According to ML-PBEsol, tetragonal Ni3Ir (I4/mmm, no. 139) has an electrical resistivity at 300 K of 11.3 micro-ohm cm.

According to ML-r2SCAN, a (21-31)-oriented surface of hexagonal ZrCu6Au6 (P6/mmm, no. 191) has a work function Φ of 4.72 eV.

According to ML-r2SCAN, trigonal AgBaAsO4 (P31c, no. 159) has a static k value of 10.3.

According to ML-r2SCAN, MnSi on a Ga2AsSb(001) substrate has a specific interfacial energy of 2.07 J/m^2.

According to ML-r2SCAN+rVV10, trigonal NiIn2Te4 (P-3m1, no. 164) has a shear modulus of 15.5 GPa.

At the ML-r2SCAN+rVV10 level, a (010)-oriented surface of triclinic Sn2SiSe3 (P-1, no. 2) (from the bulk band edges) shows an ionization energy of 4.67 eV.

According to ML-optB86b-vdW, Sb4S3 (R-3m) has a predicted E_gap of 0.00 eV.

At the ML-r2SCAN level, the (102) surface of Si3P4 (I-42m) (from the bulk band edges) shows an ionization energy of 5.53 eV.